Predictions of a model fitted to DFT (not simulated directly).

Calculations on CuAu(101) on BeAl₂O₄(100) (olivine type) with ML-r2SCAN+rVV10 with HSE06 band edges yield a Schottky barrier Φ_n of 5.48 eV.

Calculations on PZO (space group R3̄, rhombohedral) with ML-r2SCAN meta-GGA yield a shear elastic modulus of 20.7 GPa.